Estimates for ideal, clean interfaces

With ML-predicted r²SCAN+rVV10, we obtain for an OsP2 (101)/PbZrO3 (001) junction a work of separation of 1.44 J/m².
With ML-predicted r²SCAN+rVV10, we obtain for R3m InSe(0001) on Pnnm Bi2O2S(021) a work of separation of 0.26 J/m².
With ML-predicted r²SCAN+rVV10, we obtain for a PdHg (111)/MgB2 (10-11) junction a work of separation of 2.31 J/m².
With ML-predicted r²SCAN+rVV10, we obtain for a LaRh (001)/Ru5Si3 (110) junction a work of separation of 3.36 J/m².